Formula & Symmetry & Method & Unscreened Drude plasma energy [eV] \\
\hline
TmFeCu$_{2}$Si$_{2}$Ge$_{2}$ & No. 6 & ML-r²SCAN & 2.8 \\
LuPtP & No. 187 & ML-r²SCAN & 4.7 \\
YScGeTe & No. 47 & ML-r²SCAN & 2.1 \\
Rh2MnSn & Fm-3m & ML-r²SCAN & 5.0 \\